Surrogate-model predictions

{"formula": "α-Al2O3", "case": "vacancy–cobalt defect pair (V_O–Co_i)", "xc": "ML-predicted HSE06", "binding energy (positive if they attract) (between neutral defects) [eV]": 1.89}
{"formula": "4H-SiC", "sg": "P63mc", "case": "Mg on Si's site next to Pt on Si's site", "xc": "ML-estimated HSE06", "binding energy (positive if they attract) (Mg_Si(-2) + Pt_Si(-1) → Mg_Si–Pt_Si(-3)) [eV]": -0.61}